Learned estimates of DFT results for real and hypothetical materials

We ran ML-r²SCAN+rVV10 on Ce(111) on Pb-ended PbTiO3(100) (tetragonal perovskite structure) (remark: this method failed a lab check) and found that its equilibrium wetting angle θeq is 90 °.
We ran ML-r²SCAN on Nb4BSb4 [I4/mcm, no. 140] and found that its atomization energy per atom is 5.05 eV/atom.
When Rb2PaSiMoS5 [C222] is calculated with ML-r²SCAN+rVV10 shifted to the HSE06 gap, the direct absorption coefficient at 589 nm is 3.9 per μm.
We ran ML-r²SCAN on YSc2FeSiRh2 [C2/m, no. 12] and found that its Pugh ratio (K/G) is 2.63.
We ran ML-r²SCAN on Ti2Ir2In3 [R-3m] and found that its atomization energy per atom is 4.91 eV/atom.
We ran ML-r²SCAN shifted to the HSE06 gap on ReBO5 [C2/m, no. 12] and found that its 589 nm refractive index is 2.16.
We ran ML-r²SCAN shifted to the HSE06 gap on Be4AlC2HS [P2/c, no. 13] and found that its ideal solar cell efficiency for a 0.5 μm thick absorber with direct absorption only is 0.8 %.
We ran ML-r²SCAN on FeCo2Os [Cmcm, no. 63] and found that its lightness (L*) is 83.8.
When an YIn/ZnTe(001) Schottky contact is calculated with ML-r²SCAN with HSE06 band edges (remark: this method failed a lab check), the barrier height ΦBp is 1.20 eV.
We ran ML-r²SCAN on La2Ag4PdSn3 [P-4m2, no. 115] and found that its interband ε2 at 1 eV is 26.4.
We ran ML-r²SCAN on La2Co4MoGe3 [P-4m2, no. 115] and found that its smallest principal value of unscreened ħω_p is 1.28 eV.
We ran ML-r²SCAN on RuPO4 [Cmcm, no. 63] and found that its Pugh ratio (K/G) is 1.95.